Q: What does ML-r2SCAN+rVV10 give for Tl(0001) on top of HfO2(001) (baddeleyite structure) (remark: this method failed a lab check)?
A: The work of separation is 0.54 J m⁻².

Q: What does ML-r2SCAN+rVV10 give for Ag(001) on KTaO3(110) (cubic perovskite structure) (remark: this method failed a lab check)?
A: The work of separation is 0.62 J m⁻².

Task: estimate the ML-r2SCAN+rVV10 result for Sr(111) on top of V-ended V2AlC(0001) (211 MAX type) (remark: this method failed a lab check).
Answer: work of separation 2.05 J m⁻²

Task: estimate the ML-r2SCAN+rVV10 result for TiN(001) on top of SrMoO3(110) (cubic perovskite type) (remark: this method failed a lab check).
Answer: work of separation 1.71 J m⁻²

Q: What does ML-r2SCAN+rVV10 give for Rh(001) on top of HfC(110) (rock salt type) (remark: this method failed a lab check)?
A: The work of separation is 5.24 J m⁻².

Q: What does ML-r2SCAN+rVV10 give for Na(110) on top of Nb-ended NbB2(0001) (aluminium diboride type) (remark: this method failed a lab check)?
A: The work of separation is 1.45 J m⁻².

Task: estimate the ML-r2SCAN+rVV10 result for Sn(100) on top of CoSi2(110) (fluorite type) (remark: this method failed a lab check).
Answer: work of separation 1.86 J m⁻²

Q: What does ML-r2SCAN+rVV10 give for Rh(111) on top of MoO2(100) (tugarinovite type) (remark: this method failed a lab check)?
A: The work of separation is 2.02 J m⁻².

Task: estimate the ML-r2SCAN+rVV10 result for Ir(001) on NbN(001) (rock salt structure) (remark: this method failed a lab check).
Answer: work of separation 3.98 J m⁻²

Q: What does ML-r2SCAN+rVV10 give for Au(001) on top of ThO2(111) (fluorite type) (remark: this method failed a lab check)?
A: The work of separation is 0.84 J m⁻².

Q: What does ML-r2SCAN+rVV10 give for NiAl(110) on NaCl(110) (rock salt structure) (remark: this method failed a lab check)?
A: The work of separation is 0.39 J m⁻².

Q: What does ML-r2SCAN+rVV10 give for Pd(111) on top of Si-ended CoSi(111) (FeSi type) (remark: this method failed a lab check)?
A: The work of separation is 3.86 J m⁻².

Q: What does ML-r2SCAN+rVV10 give for Tl(0001) on top of Si-ended La2SiO5(010) (X1 oxyorthosilicate type) (remark: this method failed a lab check)?
A: The work of separation is 0.47 J m⁻².

Task: estimate the ML-r2SCAN+rVV10 result for Ni(001) on top of CaMoO4(001) (scheelite type) (remark: this method failed a lab check).
Answer: work of separation 1.25 J m⁻²

Task: estimate the ML-r2SCAN+rVV10 result for CuAu(101) on Mo2C(111) (ζ-Fe2N structure) (remark: this method failed a lab check).
Answer: work of separation 2.90 J m⁻²

Q: What does ML-r2SCAN+rVV10 give for CuAu(101) on Si3N4(0001) (α-silicon nitride structure) (remark: this method failed a lab check)?
A: The work of separation is 1.46 J m⁻².

Task: estimate the ML-r2SCAN+rVV10 result for Pb(111) on top of BaSO4(001) (baryte type) (remark: this method failed a lab check).
Answer: work of separation 0.28 J m⁻²

Task: estimate the ML-r2SCAN+rVV10 result for Re(0001) on top of SrMoO4(001) (scheelite type) (remark: this method failed a lab check).
Answer: work of separation 1.08 J m⁻²

Task: estimate the ML-r2SCAN+rVV10 result for Os(0001) on Ta-ended TaN(10−12) (tungsten carbide structure) (remark: this method failed a lab check).
Answer: work of separation 5.02 J m⁻²

Q: What does ML-r2SCAN+rVV10 give for Re(0001) on top of Ta2C(01−12) (anti-CdI2 type) (remark: this method failed a lab check)?
A: The work of separation is 4.31 J m⁻².

Task: estimate the ML-r2SCAN+rVV10 result for Rh(111) on top of MoSi-ended Mo3Si(001) (A15 type) (remark: this method failed a lab check).
Answer: work of separation 4.83 J m⁻²

Q: What does ML-r2SCAN+rVV10 give for In(101) on C-ended Ti3AlC(111) (antiperovskite structure) (remark: this method failed a lab check)?
A: The work of separation is 2.14 J m⁻².

Task: estimate the ML-r2SCAN+rVV10 result for Bi(0001) on top of HfC(110) (rock salt type) (remark: this method failed a lab check).
Answer: work of separation 1.89 J m⁻²

Q: What does ML-r2SCAN+rVV10 give for Bi(0001) on top of RhSi(110) (FeSi type) (remark: this method failed a lab check)?
A: The work of separation is 0.92 J m⁻².

Q: What does ML-r2SCAN+rVV10 give for Sn(100) on top of NaTaO3(010) (orthorhombic perovskite type) (remark: this method failed a lab check)?
A: The work of separation is 0.42 J m⁻².

Task: estimate the ML-r2SCAN+rVV10 result for Sr(001) on top of Ta-ended Ta2N(10−11) (ε-Fe2N type) (remark: this method failed a lab check).
Answer: work of separation 2.06 J m⁻²

Task: estimate the ML-r2SCAN+rVV10 result for CuAu(101) on ThO2(111) (fluorite structure) (remark: this method failed a lab check).
Answer: work of separation 0.89 J m⁻²

Task: estimate the ML-r2SCAN+rVV10 result for Pt(001) on top of VB(101) (CrB type) (remark: this method failed a lab check).
Answer: work of separation 4.87 J m⁻²

Task: estimate the ML-r2SCAN+rVV10 result for K(110) on top of TiSi2(111) (C49 structure) (remark: this method failed a lab check).
Answer: work of separation 1.01 J m⁻²

Task: estimate the ML-r2SCAN+rVV10 result for W(110) on top of OsO2(101) (rutile type) (remark: this method failed a lab check).
Answer: work of separation 4.24 J m⁻²

Task: estimate the ML-r2SCAN+rVV10 result for Tl(0001) on top of ThO2(110) (fluorite type) (remark: this method failed a lab check).
Answer: work of separation 0.66 J m⁻²

Q: What does ML-r2SCAN+rVV10 give for Sn(100) on TiSi2(010) (C49 structure) (remark: this method failed a lab check)?
A: The work of separation is 1.56 J m⁻².